Properties predicted by machine learning for known or invented materials.

ML-r2SCAN+rVV10 run on La₂YCuSn (space group P4/mmm) finished: CIE L* = 76